# Output of a DFT surrogate for materials that may not exist

amorphous SiO2/HfO2 with a mixed-oxide dipole layer (50% Nb, 50% Te) by ML-r2SCAN (remark: a learned potential made the glass; this method failed a lab check; the HfO2 is largely crystalline) => threshold-voltage change (ΔVTH) -0.635 V
rhombohedral Cs2KLuPo3 [R-3m, no. 166] by ML-r2SCAN and r2SCAN+rVV10 => ε∞ 4.84
triclinic NiCoIr2O6 [P-1, no. 2] by ML-r2SCAN+U (remark: without LO-TO splitting) => maximum zone-center phonon frequency (no LO-TO splitting) 671 cm⁻¹
orthorhombic TmRhB4 [Pbam, no. 55] by ML-r2SCAN (remark: 4f levels left out) => predicted band gap 0.00 eV
junction between zinc oxide and AlxGa1−xN (x = 0.125), (10−10) orientation, at the in-plane lattice constant of GaN by ML-HSE06+SOC (remark: this method failed a lab check) => valence band offset (ZnO relative to Al0.125Ga0.875N) 0.14 eV
orthorhombic FeNi8Ge2 [Immm, no. 71] by ML-r2SCAN, quasi-harmonic to first order => mean linear thermal expansion coefficient at 300 K from r2SCAN 11.7 10⁻⁶/K
Fm-3m SrCl2(111) on R32 Ga7Te10(01-12) by ML-r2SCAN+rVV10 (remark: this method failed a lab check) => ideal work of separation (W_sep) 0.25 J/m²
tetragonal Zn2Mo2RuWO12 [P-42_1m, no. 113] by ML-r2SCAN+D4 (remark: without LO-TO splitting) => maximum zone-center phonon frequency (no LO-TO splitting) 860 cm⁻¹
Cu4P4F [I4/mmm] by ML-r2SCAN => predicted band gap 0.00 eV
divanadium carbide on an InGaAs2(110) substrate by ML-r2SCAN => interface energy per unit area 1.46 J/m²
glassy SiLaTiOx (Si:La:Ti = 80:15:5) by ML-HSE06 (remark: a learned potential made the glass) => predicted Eg including tail states 5.26 eV
Mn4GeSi [Pmn21] by ML-r2SCAN => shear modulus 66 GPa
Ba3O10 [R-3] by ML-r2SCAN => formation energy -1.35 eV atom⁻¹
ThTe2Br2 bilayer by ML-r2SCAN+rVV10 (remark: this method failed a lab check) => work of adhesion (Wad) 0.229 J/m²
BaYAgSe3 [Cmcm], Se on Ag's site by ML-r2SCAN+rVV10 with HSE06 band edges (remark: further charges may be stable) => (0/+) donor level above the valence band 0.81 eV
amorphous Si63Ta37 oxide by ML-r2SCAN (remark: a learned potential made the glass) => ΔEf -2.93 eV atom⁻¹